Formula, Space group, Case, Theory, γ_surf [J m-2]
Y2NiIrIn4, Ibam, (123) surface, ML-r2SCAN meta-GGA, 1.10